Surrogate-model predictions

Q: What does ML-predicted HSE06 give for the (B_Hf + B_Hf) complex in m-hafnium oxide?
A: The complex binding energy (Fermi energy at mid-gap, > 0 is attractive) is 0.46 eV.